Machine-learning estimates, not calculations

{"compound": "hexagonal GaN", "system": "Ni_i-V_N complex", "method": "surrogate HSE06", "remark": "shallow levels aren't counted", "(0/-) defect level above the top of the valence band [eV]": 3.03}
{"compound": "4H-SiC", "space_group": "P63mc", "system": "O on C's site next to Ru on C's site", "method": "surrogate HSE06", "association energy for (O_C-Ru_C)⁰ from O_C⁰ + Ru_C⁰ (> 0 is attractive) [eV]": 1.44}
{"compound": "diamond (C)", "system": "Ni_i-Mn_i complex", "method": "surrogate HSE06", "association energy for (Mn_i-Ni_i)⁻ from Mn_i⁰ + Ni_i⁻ (> 0 is attractive) [eV]": 2.55}
{"compound": "anatase (TiO2)", "system": "Li_i-In_Ti complex", "method": "ML-estimated HSE06", "remark": "shallow levels aren't counted", "(+/0) defect level above the top of the valence band [eV]": 0.73}
{"compound": "ordered zinc-blende Si0.5Ge0.5", "system": "interstitial Nb (Nb_i) diffusion, 2+ charge state", "method": "surrogate HSE06", "migration barrier [eV]": 2.02}
{"compound": "c-In2O3", "system": "Cu_i-In_O complex", "method": "estimated HSE06", "remark": "shallow levels aren't counted", "(2+/+) defect level above the top of the valence band [eV]": 1.72}
{"compound": "ordered Hf0.5Zr0.5O2", "space_group": "Pc, no. 7", "system": "V_Zr-Ca_Hf complex, chemically ordered alloy", "method": "ML-predicted HSE06", "remark": "shallow levels aren't counted", "(2-/3-) defect level above the top of the valence band [eV]": 2.02}
{"compound": "ZrO2", "space_group": "P42/nmc", "system": "Au migration by the interstitial mechanism, tetragonal, charge +3", "method": "surrogate r²SCAN", "migration barrier [eV]": 2.27}
{"compound": "2H-AlN", "system": "Sr_Al-O_N complex", "method": "estimated HSE06", "remark": "shallow levels aren't counted", "(+/0) defect level above the top of the valence band [eV]": 0.68}
{"compound": "polar orthorhombic HfO2", "space_group": "Pca21, no. 29", "system": "Co_i-Ba_Hf complex", "method": "surrogate HSE06", "remark": "shallow levels aren't counted", "(+/0) defect level above the top of the valence band [eV]": 2.13}
{"compound": "alpha-quartz SiO2", "system": "O_i-Sr_Si complex", "method": "ML-HSE06", "remark": "shallow levels aren't counted", "(-/2-) defect level above the top of the valence band [eV]": 4.3}
{"compound": "fluorite-type CaF2", "system": "diffusion of Ca-site Sc via Ca vacancies, 1- charge state", "method": "ML-estimated r²SCAN", "migration barrier [eV]": 2.43}
{"compound": "hafnon (HfSiO4)", "system": "Sn_Hf-Sn_Hf complex", "method": "estimated HSE06", "remark": "shallow levels aren't counted", "(0/2-) defect level above the top of the valence band [eV]": 5.13}
{"compound": "2H-WS2", "space_group": "P63/mmc", "system": "O on S's site next to interstitial F", "method": "surrogate HSE06", "association energy for EF at midgap (> 0 is attractive) [eV]": 0.29}
{"compound": "diamond cubic Si", "system": "Fe_i-Co_i complex", "method": "ML-estimated HSE06", "remark": "shallow levels aren't counted", "(+/0) defect level above the top of the valence band [eV]": 1.02}
{"compound": "CdTe", "space_group": "F-43m", "system": "Cu migration by the vacancy mechanism, zinc-blende, on Cd's site, paired with a vacancy of Cd, charge -2", "method": "surrogate r²SCAN", "migration barrier [eV]": 1.25}
{"compound": "θ-Al2O3", "space_group": "C2/m", "system": "Be on Al's site next to Y on Al's site", "method": "ML-estimated HSE06", "association energy for (Be_Al-Y_Al)⁰ from Be_Al⁰ + Y_Al⁰ (> 0 is attractive) [eV]": 0.4}
{"compound": "ZB GaAs", "system": "O_i-Sc_Ga complex", "method": "ML-HSE06", "association energy for (Sc_Ga-O_i)⁰ from Sc_Ga⁰ + O_i⁰ (> 0 is attractive) [eV]": 0.35}
{"compound": "2H-WSe2", "space_group": "P63/mmc, no. 194", "system": "Cu_i-N_Se complex", "method": "ML-estimated HSE06", "association energy for (N_Se-Cu_i)⁰ from N_Se⁻ + Cu_i⁺ (> 0 is attractive) [eV]": 0.89}
{"compound": "Si2N2O", "space_group": "Cmc21, no. 36", "system": "Cl_i-As_O complex", "method": "ML-HSE06", "association energy for (As_O-Cl_i)²⁻ from As_O⁻ + Cl_i⁻ (> 0 is attractive) [eV]": 0.13}
{"compound": "diamond-cubic Ge", "system": "Zn_Ge-Te_Ge complex", "method": "ML-predicted HSE06", "association energy for (Te_Ge-Zn_Ge)⁰ from Te_Ge²⁺ + Zn_Ge²⁻ (> 0 is attractive) [eV]": 1.45}
{"compound": "fluorite-type NiSi2", "system": "diffusion of Si-site O via Si vacancies", "method": "surrogate r²SCAN", "migration barrier [eV]": 1.62}
{"compound": "zinc-blende AlAs", "system": "interstitial Mo (Mo_i) diffusion, 4+ charge state", "method": "ML-estimated r²SCAN", "migration barrier [eV]": 1.89}
{"compound": "Cu2O", "space_group": "Pn-3m", "system": "Cu on O's site next to Y on Cu's site", "method": "ML-predicted HSE06", "association energy for EF at the VBM (> 0 is attractive) [eV]": -0.86}
{"compound": "InGaZnO4", "space_group": "P2/m, no. 10", "system": "Te_O-Sn_Ga complex, chemically ordered alloy", "method": "ML-estimated HSE06", "association energy for (Sn_Ga-Te_O)⁺ from Sn_Ga⁺ + Te_O⁰ (> 0 is attractive) [eV]": -0.06}
{"compound": "β-Ga2O3", "system": "Ga_i-B_Ga complex", "method": "estimated HSE06", "association energy for (B_Ga-Ga_i)⁺ from B_Ga⁰ + Ga_i⁺ (> 0 is attractive) [eV]": 1.97}
{"compound": "ZnTe", "space_group": "F-43m, no. 216", "system": "N_i-P_Te complex", "method": "ML-HSE06", "association energy for (P_Te-N_i)⁻ from P_Te⁻ + N_i⁰ (> 0 is attractive) [eV]": 0.49}
{"compound": "tetragonal SrTiO3", "space_group": "I4/mcm, no. 140", "system": "P_O-Li_Sr complex", "method": "surrogate HSE06", "association energy for (Li_Sr-P_O)²⁻ from Li_Sr⁻ + P_O⁻ (> 0 is attractive) [eV]": 0.4}
{"compound": "Y3Al5O12", "space_group": "Ia-3d", "system": "As migration by the vacancy mechanism, garnet, on O's site, paired with a vacancy of O, charge +1", "method": "surrogate HSE06", "migration barrier [eV]": 2.21}
{"compound": "wurtzite BeO", "system": "pair made of interstitial vanadium and In replacing Be", "method": "ML-predicted HSE06", "remark": "shallow levels aren't counted", "(+/0) defect level above the top of the valence band [eV]": 6.43}
{"compound": "rock-salt MgO", "system": "diffusion of Mg-site La via Mg vacancies, 1- charge state", "method": "surrogate r²SCAN", "migration barrier [eV]": 3.11}